Machine-learning estimates, not calculations

estimated HSE06 run on monoclinic HfO2 in P21/c, N interstitial beside a Cu atom occupying a Hf site finished: energy lowering upon pairing, Cu_Hf(0) + N_i(+3) → Cu_Hf–N_i(+3) = 2.04 eV
ML-HSE06 run on bulk hexagonal BN, Be occupying one B site as a nearest neighbour of Cu at a site normally held by B finished: binding energy with pair and constituents neutral = 1.34 eV
ML-predicted HSE06 run on 4H-SiC, Al on Si's site next to In on Si's site finished: complex binding energy for total charge 0 = 0.32 eV
surrogate HSE06 run on HfSiO4 in I41/amd, nearest-neighbour pair of As occupying one O site and the Ti-on-Si substitution finished: complex binding energy, As_O(+1) + Ti_Si(0) → As_O–Ti_Si(+1) = 0.92 eV
estimated HSE06 run on zinc-blende ZnSe, copper replacing a zinc atom paired with hafnium substituting for zinc finished: binding energy (positive if they attract) (Cu_Zn(-1) + Hf_Zn(+1) → Cu_Zn–Hf_Zn(0)) = 0.51 eV
ML-HSE06 run on beta-Ga2O3, O interstitial beside a Cu_i interstitial finished: energy released by the reaction Cu_i(+1) + O_i(-2) → Cu_i–O_i(-1) = 1.46 eV
ML-predicted HSE06 run on bulk 2H-MoS2, Be_Mo-Na_i complex finished: binding energy (positive if they attract) (Be_Mo(-2) + Na_i(+1) → Be_Mo–Na_i(-1)) = 1.17 eV
surrogate HSE06 run on wurtzite ZnO in P63mc, 1NN complex of a single Cr interstitial with S on the O sublattice finished: fixed-charge binding energy (q = +2) = 0.11 eV
ML-estimated HSE06 run on wurtzite GaN, nearest-neighbor pair of Zr substituting for Ga and Cd at a Ga site finished: binding energy of the pair in charge state 0 = 0.57 eV
ML-predicted HSE06 run on low quartz (SiO2), Al_Si-N_O complex finished: energy gain upon Al_Si(+1) + N_O(+1) → Al_Si–N_O(+2) = 2.66 eV
estimated HSE06 run on silicon, substitutional Se on the Si sublattice beside Sb at a Si site finished: binding energy (attraction positive) for Sb_Si(+1) + Se_Si(0) → Sb_Si–Se_Si(+1) = 0.65 eV
estimated HSE06 run on bixbyite In2O3, extra H atom between lattice sites in the first coordination shell of Si at a site normally held by In finished: complex binding energy for total charge +2 = 0.3 eV
ML-estimated HSE06 run on alpha-Al2O3, Ag on the Al sublattice directly beside Ge substituting for Al finished: Fermi-level-dependent binding energy at the valence band's top = -0.34 eV
ML-estimated HSE06 run on germanium, one Cu atom in an interstitial position and a single F atom replacing Ge side by side finished: binding energy (positive if they attract) (F_Ge(-1) + Cu_i(+1) + e⁻ → F_Ge–Cu_i(-1)) = 1.21 eV
surrogate HSE06 run on rutile GeO2, single Ti atom replacing Ge and one Li atom in place of a host Ge atom side by side finished: binding energy for all-neutral constituents = 0.34 eV
estimated HSE06 run on zinc-blende GaAs in F-43m, titanium replacing a gallium atom next to a V_As vacancy finished: binding energy for Ti_Ga(0) + v_As(-1) + e⁻ → Ti_Ga–v_As(-2) = 0.8 eV
surrogate HSE06 run on β-Si3N4, complex of Al on the Si site and Te substituting for N finished: pair binding energy (Al_Si(-1) + Te_N(-1) → Al_Si–Te_N(-2)) = -0.21 eV
ML-HSE06 run on 2H-WS2, Be-on-W substitution immediately neighbouring a single Te atom replacing S finished: pair binding energy at total charge 0 = 1.02 eV
estimated HSE06 run on diamond, Ge on C's site next to interstitial O finished: binding energy (Fermi level at the valence band's top) = 0.27 eV
surrogate HSE06 run on wurtzite AlN in P63mc, one Sc atom in place of a host Al atom with the Y_Al substitutional defect as its nearest neighbour finished: neutral binding energy = -0.06 eV
surrogate HSE06 run on zircon (ZrSiO4), Te_O-V_Si complex finished: defect-pair binding energy for Te_O(0) + v_Si(-1) → Te_O–v_Si(-1) = 5.23 eV
estimated HSE06 run on crystalline InGaZnO4, with Ga and Zn ordered in rows, Mg replacing a Ga atom paired with W on the In site finished: pair binding energy for a Fermi level at the valence band's top = 0.52 eV
ML-HSE06 run on MgO in Fm-3m, nearest-neighbor pair of a Na_i interstitial and interstitial F finished: charge-neutral pair binding energy = 6.08 eV
estimated HSE06 run on bixbyite Y2O3, In replacing an Y atom next to a N interstitial finished: energy lowering upon pairing, In_Y(0) + N_i(+2) → In_Y–N_i(+2) = 0.54 eV